Surrogate-model predictions

estimated r2SCAN+rVV10 run on MoO2(100) (P42/mnm) on top of PdCu3(110) (Pm-3m) finished: ideal work of separation = 1.39 J m-2
estimated r2SCAN+rVV10 run on MgAu(100) (Pm-3m) on top of MgBr2(0001) (P-3m1) (remark: this method failed a lab check: work of separation) finished: ideal work of separation = 0.28 J m-2
estimated r2SCAN+rVV10 run on TmAu(100) (Pm-3m) on top of Co2MnGe(100) (Fm-3m) finished: ideal work of separation = 3.8 J m-2
estimated r2SCAN+rVV10 run on PtCoO2(01-12) (R-3m) on top of CaSnF6(01-12) (R-3) (remark: this method failed a lab check: work of separation) finished: ideal work of separation = 0.65 J m-2
estimated r2SCAN+rVV10 run on Sn(110) (I41/amd) on top of NaRhO2(0001) (R-3m) (remark: this method failed a lab check: work of separation) finished: ideal work of separation = 0.91 J m-2
estimated r2SCAN+rVV10 run on I41md TaP(001) on I4/mcm W5Si3(110) finished: ideal work of separation = 5.33 J m-2
estimated r2SCAN+rVV10 run on SrHg(110) (Pm-3m) on top of VIr3(110) (Pm-3m) finished: ideal work of separation = 3.26 J m-2
estimated r2SCAN+rVV10 run on Pd(111) on ZrC(110) (rock salt structure) (remark: this method has passed no lab check, and failed one on pairs that react) finished: ideal work of separation = 4.5 J m-2